Estimates for ideal, clean interfaces

* Pd3B(001)/GdAlO3(001) interface: surrogate r²SCAN+rVV10 (remark: this method failed a lab check: work of separation) work of separation 2.1 J/m²
* Ta2C(01-11)/MgO2H2(0001) interface: surrogate r²SCAN+rVV10 (remark: this method failed a lab check: work of separation) work of separation 0.8 J/m²
* Hf5Si3(10-10)/Ta2C(0001) interface: surrogate r²SCAN+rVV10 work of separation 4.9 J/m²
* TaB(010)/PtS(101) interface: surrogate r²SCAN+rVV10 (remark: this method failed a lab check: work of separation) work of separation 4.1 J/m²
* Ni(110)/K2PtS2(011) interface: surrogate r²SCAN+rVV10 (remark: this method failed a lab check: work of separation) work of separation 1.4 J/m²
* RhSi(111)/Al(111) interface: surrogate r²SCAN+rVV10 work of separation 3.4 J/m²
* Cu3Au(110)/Cu2ZnGeS4(110) interface: surrogate r²SCAN+rVV10 (remark: this method failed a lab check: work of separation) work of separation 1.3 J/m²
* rhombohedral GeTe(11-20)/LaYO3(100) interface: surrogate r²SCAN+rVV10 work of separation 1.1 J/m²
* CuAlTe2(110)/cubic CsPbBr3(110) interface: surrogate r²SCAN+rVV10 work of separation 0.3 J/m²
* Ti(10-11)/ScS(100) interface: surrogate r²SCAN+rVV10 work of separation 2.1 J/m²
* Cr3C(001)/CoSn2(100) interface: surrogate r²SCAN+rVV10 work of separation 3.7 J/m²
* ZrRh3(111)/Pt(110) interface: surrogate r²SCAN+rVV10 work of separation 4.4 J/m²